Estimated by a model fitted to DFT

{"compound": "Pd3B(010) on top of ScRh3(111)", "method": "ML-predicted r2SCAN+rVV10", "work of separation [J/m²]": 3.2}
{"compound": "TiAl3(001) on top of CuInS2(101)", "method": "ML-predicted r2SCAN+rVV10", "remark": "this method failed a lab check: work of separation", "work of separation [J/m²]": 2.2}